Machine-learning estimates, not calculations

| compound | functional | remark | result |
|---|---|---|---|
| RuB2(001) [Pmmn]/ZrB2(10-11) [P6/mmm] interface | estimated r²SCAN+rVV10 | - | work of separation per unit area 3.28 J/m2 |
| CaMg2Bi2(0001) [P-3m1]/AgAlSe2(110) [I-42d] interface | estimated r²SCAN+rVV10 | - | work of separation per unit area 0.72 J/m2 |
| YbHg(110) [Pm-3m]/B(11-20) [R-3m] interface | estimated r²SCAN+rVV10 | this method failed a lab check: work of separation | work of separation per unit area 2.98 J/m2 |
| Cmcm BaCu4S3(010) on F-43m ZnS(111)A | estimated r²SCAN+rVV10 | - | work of separation per unit area 0.56 J/m2 |
| Ni2In3(10-10) [P-3m1]/AgInS2(110) [I-42d] interface | estimated r²SCAN+rVV10 | this method failed a lab check: work of separation | work of separation per unit area 1.48 J/m2 |
| Mg(10-10) [P63/mmc]/YB2(10-11) [P6/mmm] interface | estimated r²SCAN+rVV10 | - | work of separation per unit area 1.74 J/m2 |
| LaInO3(001) [Pnma]/LaYO3(100) [Pnma] interface | estimated r²SCAN+rVV10 | - | work of separation per unit area 2.44 J/m2 |
| I4/m Nb4N5(100) on P-62m Pt2Ge(10-10) | estimated r²SCAN+rVV10 | - | work of separation per unit area 2.4 J/m2 |
| TaMoN(001) [P4/nmm]/BaSnO3(100) [Pm-3m] interface | estimated r²SCAN+rVV10 | this method failed a lab check: work of separation | work of separation per unit area 2.35 J/m2 |
| NiS(02-21) [R3m]/SrMg(110) [Pm-3m] interface | estimated r²SCAN+rVV10 | - | work of separation per unit area 2.52 J/m2 |
| B6P(01-12) [R-3m]/SrP(10-10) [P-62m] interface | estimated r²SCAN+rVV10 | - | work of separation per unit area 1.7 J/m2 |
| Pd(110) [Fm-3m]/GeTe(110) [Fm-3m] interface | estimated r²SCAN+rVV10 | this method failed a lab check: work of separation | work of separation per unit area 2.99 J/m2 |
| interface between Ru(0001) and CaO(001) | estimated r²SCAN+rVV10 | this method failed a lab check: a work of adhesion's change between two substrates | interface separation energy 1.01 J/m2 |
| BaTiO3(100) [P4mm]/Au2O3(110) [Fdd2] interface | estimated r²SCAN+rVV10 | - | work of separation per unit area 2.12 J/m2 |
| ScSi(010) [Cmcm]/La2BiO2(103) [I4/mmm] interface | estimated r²SCAN+rVV10 | - | work of separation per unit area 1.42 J/m2 |
| Pm-3m SrHg(100) on Cmce KO(111) | estimated r²SCAN+rVV10 | this method failed a lab check: work of separation | work of separation per unit area 0.42 J/m2 |